Formula; Symmetry; Theory; max. energy harvesting FoM [GPa]
Be₂Si₂As₃P; C2; ML-r²SCAN; 0.36
Be₄Se₃S; P4̄3m; ML-r²SCAN; 0.91
GeSb2Se6; R3; ML-r2SCAN+rVV10 and r2SCAN; 0.65
Na₂Mn₁₀Sn₁₄O₄₉; C222₁; ML-PBEsol+U; 0.44
Zn2OS; Cmc21; ML-r²SCAN; 6.05
MgY₂Te₄; I4̄; ML-r2SCAN+rVV10 and r2SCAN; 0.84
BeW₂O₇; P2₁; ML-r²SCAN; 6.97
InH₂AsO₃; Pna2₁; ML-r²SCAN; 1.02